According to ML-r2SCAN, the (10-11) surface of LiSr3SiSe4Br3 (P3m1) has a surface energy σ of 0.3 J/m^2.

At the ML-r2SCAN+rVV10 level, Sc4BiOTe2 (P2/m) shows a bulk elastic modulus of 79 GPa.

According to ML-r2SCAN+rVV10, the Mg2SiO4(100)–Cd(0001) interface (remark: this method failed a lab check) has an interfacial cleavage energy of 0.7 J/m^2.

At the ML-r2SCAN level, AsAu2PZr (Pmmn) shows a shear modulus G of 38 GPa.

At the ML-r2SCAN level, Rb2Ba2SbP (Cmm2) (remark: without LO-TO splitting) shows an ω_max(Γ) of 196 1/cm.

At the ML-r2SCAN with HSE06 band edges level, Si on B's site in B2O3 (Cmc21) (in the growth that favours it most) (remark: further charges may be stable) shows a defect formation energy at mid-gap of 2.5 eV.

According to ML-r2SCAN, Ca3O6Sc2 (I4/mmm) has a shear modulus G of 49 GPa.

According to ML-r2SCAN+rVV10, RuSi(110)/PbSe(110) (remark: this method failed a lab check) has a work of separation (WoS) of 1.6 J/m^2.